Estimated by a model fitted to DFT

Task: estimate the estimated HSE06 result for the nearest-neighbour configuration of the Mg-on-B substitution and Cu at a site normally held by B in cubic BN.
Answer: binding energy of the neutral pair 1.04 eV

Task: estimate the ML-estimated HSE06 result for Sc substituting for Si adjacent to a single P atom replacing Si in quartz (SiO2) [P3221].
Answer: E_B (neutral) 6.52 eV

Task: estimate the ML-estimated HSE06 result for Pd atom at an interstitial site [0] in GaAs [F-43m] (zinc-blende).
Answer: energy barrier for diffusion (excluding formation) 0.37 eV

Q: What does ML-HSE06 give for a single Al vacancy and a vacancy left by a missing Al atom on neighbouring sites in α-Al2O3 (remark: shallow levels aren't counted)?
A: The transition level for -1/-2 relative to the VBM is 1.82 eV.

Q: What does ML-predicted HSE06 give for interstitial Co next to interstitial N in zinc-blende GaP [F-43m]?
A: The binding energy for E_F pinned at the conduction band's bottom is 0.77 eV.

Task: estimate the ML-HSE06 result for the Ca_Al-K_i complex in w-AlN.
Answer: energy released by the reaction Ca_Al(+1) + K_i(+1) → Ca_Al–K_i(+2) 0.06 eV

Task: estimate the surrogate HSE06 result for O on C's site next to Se on C's site in 4H-SiC [P63mc].
Answer: binding energy for E_F pinned at the valence band's top -1.64 eV

Task: estimate the ML-predicted HSE06 result for interstitial Co next to interstitial Fe in β-Ga2O3 (remark: shallow levels aren't counted).
Answer: thermodynamic charge transition level (+2/+1) from the valence band 3.3 eV

Task: estimate the ML-HSE06 result for the Ta_Hf-Te_O complex in polar orthorhombic HfO2.
Answer: binding energy (positive if they attract) (Ta_Hf(+1) + Te_O(+2) → Ta_Hf–Te_O(+3)) 0.16 eV

Task: estimate the surrogate HSE06 result for S substituting for N next to a Cl_i interstitial in wurtzite GaN [P63mc].
Answer: pair binding energy at total charge 0 0.58 eV

Q: What does surrogate HSE06 give for a silicon atom occupying a zirconium site beside substitutional selenium on the oxygen sublattice in monoclinic ZrO2 [P21/c]?
A: The equilibrium binding energy at the conduction band's bottom is 0.94 eV.

Task: estimate the ML-predicted HSE06 result for the Cl_O-Ga_O complex in wurtzite ZnO [P63mc] (remark: shallow levels aren't counted).
Answer: transition level above valence band (+2/0) 1.41 eV

Q: What does ML-HSE06 give for the B_Sn-Co_i pair in rutile SnO2?
A: The binding energy (positive if they attract) (B_Sn(-1) + Co_i(+2) → B_Sn–Co_i(+1)) is 2.12 eV.

Q: What does ML-estimated HSE06 give for the Hf_Sn-Re_Sn pair in α-SnO?
A: The energy lowering upon pairing, Hf_Sn(0) + Re_Sn(+2) → Hf_Sn–Re_Sn(+2) is 0.11 eV.

Task: estimate the surrogate HSE06 result for the 1NN complex of B occupying one Si site with substitutional P on the O site in Si2N2O [Cmc21].
Answer: binding energy when E_F lies at the valence band's top 3.99 eV

Task: estimate the surrogate HSE06 result for a complex of an extra, interstitial Co atom and an extra, interstitial H atom in bulk 2H-WS2 (remark: shallow levels aren't counted).
Answer: distance of the +2/0 level below the conduction band 1.13 eV

Q: What does ML-HSE06 give for Sr occupying one Hf site adjacent to Ag occupying one Zr site in HfZrO4 [Pc] (an ordered alloy)?
A: The pair binding energy for a Fermi level at the conduction band's bottom is -0.63 eV.

Task: estimate the ML-HSE06 result for the Pd-on-Si substitution and Cu occupying one Si site on neighbouring sites in silicon (remark: shallow levels aren't counted).
Answer: thermodynamic charge transition level (0/-1) from the valence band 0.55 eV

Q: What does ML-r2SCAN give for the interstitial Ru atom [0] in rutile TiO2?
A: The migration barrier is 1.23 eV.

Task: estimate the surrogate HSE06 result for Mn on In's site next to Si on In's site in bixbyite In2O3 [Ia-3].
Answer: binding energy with the Fermi level at mid-gap 0.04 eV

Q: What does surrogate HSE06 give for In on Mg's site next to interstitial Co in MgO [Fm-3m]?
A: The reaction energy gain for In_Mg(+1) + Co_i(+3) → In_Mg–Co_i(+4) is -1.46 eV.

Q: What does ML-HSE06 give for a nearest-neighbor pair of a chlorine interstitial and zinc substituting for germanium in α-quartz GeO2?
A: The energy gain upon Zn_Ge(-1) + Cl_i(+1) → Zn_Ge–Cl_i(0) is 2.14 eV.

Q: What does ML-predicted HSE06 give for a Si vacancy beside S on the N site in beta-Si3N4?
A: The equilibrium binding energy at mid-gap is 4.26 eV.